formula & symmetry & functional & resistivity times mean free path along best axis [×10⁻¹⁶ Ω m²] \\
\hline
SrCuAu & Imma & ML-r2SCAN meta-GGA & 15 \\
CrW$_8$ & I4/mmm & ML-r2SCAN meta-GGA & 10 \\
Ho$_4$Zr$_6$Cr$_2$GaS$_4$ & P2$_1$/c & ML-r2SCAN meta-GGA & 25 \\
Sr2Zn5In3 & P6/mmm & ML-r2SCAN meta-GGA & 14 \\
Sc$_3$MgN$_8$ & P3m1 & ML-r2SCAN meta-GGA & 22 \\
HfRhGa & Pnma & ML-r2SCAN meta-GGA & 14 \\
FeY$_8$As$_2$ & Cm & ML-r2SCAN meta-GGA & 41 \\
La$_4$Al$_3$N$_{10}$ & I4/mmm & ML-r2SCAN meta-GGA & 20 \\
Zr$_5$Pt$_4$Ge & P4/mmm & ML-r2SCAN meta-GGA & 9 \\
CaPd$_5$Sn & I4/mmm & ML-r2SCAN meta-GGA & 18 \\
LiCo$_3$Ni$_4$Si$_{14}$ & C2/m & ML-r2SCAN meta-GGA & 13 \\
Au$_4$SnSc$_2$Sb & I4/mmm & ML-r2SCAN+rVV10 & 13 \\
BaNaSrGe$_2$Au$_2$ & I-4m2 & ML-r2SCAN meta-GGA & 20 \\
Hf3RuPd2 & P4/mmm & ML-r2SCAN meta-GGA & 9 \\
Ti$_3$Rh$_8$Ge & R3m & ML-r2SCAN meta-GGA & 16 \\
Ti$_6$MoMn$_5$ & Immm & ML-r2SCAN meta-GGA & 8 \\